Machine-learning estimates (not simulated directly).

With ML-DFT-HSE06, we obtain for Ba₄Zn₃Ga₂SiO₁₂ [P1̄, #2] an electronic dielectric constant of 3.2.
With ML-HSE06+SOC, we obtain for an In₀.₃₁₂₅Al₀.₆₈₇₅As₀.₂₅P₀.₇₅/Ga₀.₈₁₂₅In₀.₁₈₇₅As heterostructure, (001) orientation, at the in-plane lattice constant of InP (remark: this method failed a lab check) a valence band offset of the first layer with respect to the second layer of -0.6 eV.
With ML-DFT-r2SCAN, we obtain for Sr₂Mn₅As₂ [P4/mmm, #123] a Drude plasma energy ħΩ_p of 2.0 eV.
Calculations on calcium pyroarsenate (Ca₂As₂O₇) [P1, #1] with ML-r²SCAN+U yield a compression modulus of 78 GPa.
With ML-DFT-r2SCAN, we obtain for Ba₂Y₃Ga₂Rh₃ [Cmcm, #63] a Drude plasma energy ħΩ_p of 2.3 eV.
With ML-DFT-r2SCAN, we obtain for a KLiGdNbSe₅(203) slab [P4/nmm, #129] a VBM depth below vacuum of 5.0 eV.
With ML-r²SCAN+U+rVV10 and HSE06, we obtain for ordered Na₂.₅Li₂.₅VCl₈ [Pna2₁, #33] an electronic dielectric constant of 2.7.
Calculations on BeZnB₄S₈ [P4/mmm, #123] with ML-DD-r²SCANH with spin-orbit coupling yield an estimated Eg of 3.0 eV.
Calculations on Ac3Si6N11 [P4bm] with ML-GW (G0W0 from r²SCAN) yield an estimated Eg of 4.9 eV.
Calculations on K₃LiS [P6̄m2, #187] with ML-DFT-r2SCAN yield a resistivity ρ at 300 K of 11 micro-ohm cm.
With ML-DFT-r2SCAN, we obtain for Li₃Al₃Cd₂Hg₄S₁₂ [C2, #5] (temperature: 300) an isotope-pure κph at T = 300 K, averaged over directions (BTE, r2SCAN) of 1.0 W/(m·K).
With ML-r²SCAN+rVV10 with HSE06 band edges, we obtain for orthorhombic antiperovskite Ca₃AsN(110)/cubic SiGe(110) a valence band offset of the film with respect to the substrate of -0.2 eV.
Calculations on a Ca₂MnSnO₆(001) slab [P2₁/c, #14] with ML-r²SCAN+U yield a specific surface energy of 1.4 J/m^2.
With ML-DFT-r2SCAN, we obtain for BaInSiSnP₄ [C2/c, #15] an electronic dielectric constant of 11.
Calculations on a rutile-type calcium chloride(100) slab (from the bulk band edges) with ML-DFT-HSE06 yield a VBM depth below vacuum of 9.0 eV.
With ML-HSE06+SOC, we obtain for Al0.5Ga0.5As0.625P0.375/Al0.875Ga0.125As on GaAs(110) (remark: this method failed a lab check) a valence band offset of the first layer with respect to the second layer of 0.1 eV.
With ML-DFT-r2SCAN, we obtain for ordered Sr₀.₅Ca₀.₅Nb₂S₆ [P2₁, #4] an electronic dielectric permittivity εel (r2SCAN meta-GGA) of 7.6.
Calculations on the Lu₃Si₅–H-terminated diamond(001) interface with ML-r²SCAN with HSE06 band edges (remark: this method failed a lab check) yield a ΦBn of 4.5 eV.
Calculations on monolayer MoSi₂N₄/RuO₂(110) with ML-r²SCAN+rVV10 yield a rigid work of separation of 0.4 J/m^2.
With ML-DFT-r2SCAN, we obtain for vanadyl phosphate (VO(PO₄)) [P4/n, #85] an estimated Eg of 2.0 eV.
Calculations on amorphous SiAlTaOxNy (Si:Al:Ta = 64:21:15, O:N = 91:9) with ML-DFT-r2SCAN (remark: a learned potential made the glass) yield an estimated bandgap with tail states of 3.2 eV.
Calculations on a dilute Al solute in rhodium (Rh) [P6₃/mmc, #194] with ML-DFT-r2SCAN yield an enthalpy of solution from the pure element of -2.0 eV.
With ML-DFT-r2SCAN, we obtain for BaScON [Pmmn, #59] (temperature: 300) an isotope-pure κph at T = 300 K, averaged over directions (BTE, r2SCAN) of 6 W/(m·K).
Calculations on amorphous TiYOxNy (Ti:Y = 64:36, O:N = 66:34) with ML-r²SCAN with HSE06's shift (remark: a learned potential made the glass; this method failed a lab check) yield an estimated optical band gap (Tauc) of 3.3 eV.